Values estimated by a neural network for real and hypothetical materials:

We ran ML-r2SCAN+U on monoclinic BaCoF7Ni (Cc) and found that its compressional wave velocity is 4.67 km s⁻¹.